Surrogate-model predictions for known or invented materials (not simulated directly)

[ML-r²SCANh] Y6AlIn3Ga6Se24 [C2/c, no. 15]: predicted band gap = 2.17 eV
[ML-r²SCAN+rVV10] Zr9GeTe15 [P3m1, no. 156]: predicted band gap = 0.00 eV